Surrogate-model predictions for possibly hypothetical materials (not calculations):

a-B0.38W0.36P0.26 / ML-DFT-r2SCAN (remark: a learned potential made the glass) / average coordination number Z: 8.8
a-Se0.49Sb0.37Te0.08Ge0.06 / ML-r2SCAN+rVV10 (remark: a learned potential made the glass) / average coordination number Z: 2.6